Surrogate-model predictions for real and hypothetical materials (not simulated directly):

C13H10N2O6S in P-1, (22-1) surface, from the bulk band edges by ML-r2SCAN => E_vac − E_VBM 6.22 eV